{"formula": "tetragonal TaO2 (100) contact on tetragonal CaMoO4 (001)", "xc": "ML-r2SCAN+rVV10 with HSE06 band edges", "remark": "this method failed a lab check", "φ_Bn [eV]": 0.5}
{"formula": "Cr5H8", "sg": "I4/m, no. 87", "xc": "ML-r²SCAN", "modulus of elasticity in shear [GPa]": 63}
{"formula": "Ga6Fe9Ni2", "sg": "Cmcm", "xc": "ML-r²SCAN", "remark": "without LO-TO splitting", "ω_max(Γ) [cm-1]": 294}
{"formula": "LiGdRhSb", "sg": "F-43m, no. 216", "xc": "ML-r²SCAN", "remark": "without LO-TO splitting", "ω_max(Γ) [cm-1]": 286}
{"formula": "Li3Tl6Cr3Mo2F26", "sg": "P21, no. 4", "xc": "ML-r2SCAN+U", "effective hole mass [m0]": 19}
{"formula": "Fe2TaAl", "sg": "Fm-3m, no. 225", "xc": "ML-GGA-PBEsol", "bulk modulus [GPa]": 248}
{"formula": "BaSnSi3O9", "sg": "P4/mmm, no. 123", "xc": "ML-r²SCAN", "bulk modulus [GPa]": 137}
{"formula": "Ag2CdSiTe4", "sg": "I-42m, no. 121", "case": "F on the Te site (F_Te)", "xc": "ML-HSE", "remark": "further charges may be stable", "trap level E_t − E_v (+1/0) [eV]": 1.1}
{"formula": "Cs4CdMn3I12(01-12)", "sg": "R-3m, no. 166", "xc": "ML-r²SCAN", "E_vac − E_VBM [eV]": 5.7}
{"formula": "Y11Ge10(107)", "sg": "I4/mmm, no. 139", "xc": "ML-r²SCAN", "surface energy [J/m²]": 1.2}
{"formula": "BaMo4O8(PO4)2", "sg": "I-42m", "case": "Nb on Mo's site, in the growth that favours it most", "xc": "ML-r2SCAN with HSE06 band edges", "remark": "further charges may be stable", "midgap formation energy [eV]": 1.5}
{"formula": "TiRuOsGe", "sg": "F-43m, no. 216", "xc": "ML-r²SCAN", "heat of formation [eV atom⁻¹]": -0.6}
{"formula": "interface of CdS1−xTex (x = 0.25) with AlAs on In0.25Ga0.75As(001)", "xc": "ML-HSE06+SOC", "remark": "this method failed a lab check", "CBO (second layer − the first layer) [eV]": 0.8}
{"formula": "hexagonal Re (0001) contact on trigonal ZrSe2 (0001)", "xc": "ML-r2SCAN+rVV10 with HSE06 band edges", "remark": "this method failed a lab check", "φ_Bn [eV]": 0.1}
{"formula": "film of In (101) on corundum-type Ga2O3 (01−12)", "xc": "ML-r2SCAN+rVV10", "remark": "this method failed a lab check", "interface separation energy [J/m²]": 0.9}
{"formula": "CuMgOF2(010)", "sg": "P1, no. 1", "case": "from the bulk band edges", "xc": "ML-r²SCAN", "E_vac − E_VBM [eV]": 5.9}
{"formula": "LaPd3B(201)", "sg": "P4mm, no. 99", "xc": "ML-r²SCAN", "workfunction [eV]": 3.5}
{"formula": "Hf2BBi2", "sg": "R-3m, no. 166", "xc": "ML-r²SCAN", "bulk modulus [GPa]": 42}
{"formula": "Ag3Au4In(001)", "sg": "I4/mmm, no. 139", "xc": "ML-r²SCAN", "workfunction [eV]": 4.4}
{"formula": "amorphous SiO2/HfO2 gate stack with 75% Al–25% Sc oxide dipole layer", "xc": "ML-r²SCAN", "remark": "a learned potential made the glass; this method failed a lab check; the HfO2 is largely crystalline", "change in threshold voltage [V]": 0.07}
{"formula": "DyNiIn", "sg": "P4/nnc, no. 126", "xc": "ML-r²SCAN", "remark": "4f levels left out", "estimated E_gap [eV]": 0.0}
{"formula": "Zr2Ti16Tl3Ga3O10", "sg": "P-3m1", "xc": "ML-r²SCAN", "heat of formation [eV atom⁻¹]": -1.8}
{"formula": "ordered CdSe0.5S0.5", "sg": "P-4m2, no. 115", "case": "Sb on the Se site (Sb_Se)", "xc": "ML-r2SCAN+rVV10 with HSE06 band edges", "remark": "further charges may be stable", "trap level E_t − E_v (0/-1) [eV]": 1.1}
{"formula": "42.9La2O3-41.3ZrO2-15.9Al2O3 glass (mol%)", "xc": "ML-r2SCAN+rVV10", "remark": "a learned potential made the glass", "ρ [g cm⁻³]": 5.6}